A fitted model's guesses for materials that may not exist:

Compound  Symmetry  Method  Remark  Result
Fm-3m RbI(100) on P21/m Zn3Mo2O9(001)  -  ML-r2SCAN+rVV10 with HSE06 band edges  -  VBO (RbI relative to Zn3Mo2O9) 0.78 eV
Ag21Mo11S68 glass  -  ML-r2SCAN with HSE06's shift  a learned potential made the glass; this method failed a lab check  estimated Tauc band gap 1.20 eV
Rh9Mg2Au  No. 10  ML-r2SCAN meta-GGA  -  estimated band gap E_g 0.00 eV
CoYLiBr6  No. 5  ML-r2SCAN+U+rVV10  -  E_form -1.56 eV per atom
BeMg3Se4  No. 215  ML-r2SCAN meta-GGA  -  estimated band gap E_g 3.36 eV
35Nb2O5–21.4Sc2O3–29.1MgO–14.5Lu2O3 glass (mol%)  -  ML-r2SCAN+rVV10  a learned potential made the glass  Young's modulus 106 GPa
InCa2Sb2F  No. 19  ML-r2SCAN+rVV10  -  bulk modulus B 42.1 GPa
CrTl2K3S6  No. 12  ML-r2SCAN meta-GGA  -  m_e* 0.73 m_e